Surrogate-model predictions

film of hexagonal LaCu2(0001) on rhombohedral Ni3Se2(01-12) | ML-predicted r2SCAN+rVV10 | work of separation W_sep: 2.17 J/m^2
Pm-3n Mo3Si(110) on P4/mbm Nb3Si2(100) | ML-predicted r2SCAN+rVV10 | work of separation W_sep: 4.81 J/m^2
film of hexagonal Hf5Al3N(10-11) on cubic AcH2(110) | ML-predicted r2SCAN+rVV10 | work of separation W_sep: 1.55 J/m^2
film of tetragonal Pt3Ge(112) on orthorhombic CaZrO3(001) | ML-predicted r2SCAN+rVV10 (remark: this method failed a lab check: work of separation) | work of separation W_sep: 1.41 J/m^2